HfV(PO4)3 [R-3] / ML-hybrid DFT (HSE06) / electronic dielectric constant 3.58
Pd2Si on Ga2AsSb(110) / ML-r²SCAN with HSE06 band edges (remark: this method failed a lab check) / n-type Schottky barrier height 0.14 eV